Estimated by a model fitted to DFT

Crystal & Functional & Remark & Work of separation [J/m²] \\
\hline
TlF(100)/HfSe$_3$(001) & surrogate r2SCAN+rVV10 & - & 0.28 \\
Ru$_5$Si$_3$(010)/YP(100) & surrogate r2SCAN+rVV10 & - & 2.54 \\
GaPO$_4$(0001)/MnTe(10$\bar{1}$2) & surrogate r2SCAN+rVV10 & - & 1.33 \\
Mo$_3$Ga(100)/hexagonal CdS(11$\bar{2}$0) & surrogate r2SCAN+rVV10 & this method failed a lab check: work of separation & 2.18 \\
Im-3m Nb(110) on Pm-3m TmIn3(100) & surrogate r2SCAN+rVV10 & - & 2.99 \\
KF(100)/Cu$_2$ZnSnSe$_4$(001) & surrogate r2SCAN+rVV10 & - & 0.48 \\
Fm-3m Rh2P(110) on P42/mnm MgF2(110) & surrogate r2SCAN+rVV10 & this method failed a lab check: work of separation & 0.42 \\
HfC(100)/AgGaTe$_2$(101) & surrogate r2SCAN+rVV10 & this method failed a lab check: work of separation & 0.78 \\
Ti$_5$Si$_3$(10$\bar{1}$0)/Mo$_3$Si(100) & surrogate r2SCAN+rVV10 & - & 4.37 \\
Pbcn V2C(010) on P-3m1 BaMg2Sb2(10-11) & surrogate r2SCAN+rVV10 & this method failed a lab check: work of separation & 1.74 \\
HfSiS(001)/TiW(100) [bcc (100)] & surrogate r2SCAN+rVV10 & - & 2.13 \\
La$_2$O$_2$Te(101)/RbLuSe$_2$(0001) & surrogate r2SCAN+rVV10 & - & 0.82 \\
α-W(100)/Zr$_5$Ge$_3$(10$\bar{1}$0) & surrogate r2SCAN+rVV10 & - & 4.84 \\
Pd$_4$Se(001)/Cu$_3$Au(100) & surrogate r2SCAN+rVV10 & - & 3.81 \\
MgO(100)/Rb$_2$O(100) & surrogate r2SCAN+rVV10 & - & 0.21 \\
BaAg$_5$(0001)/Ca$_2$Si(100) & surrogate r2SCAN+rVV10 & this method failed a lab check: work of separation & 1.25 \\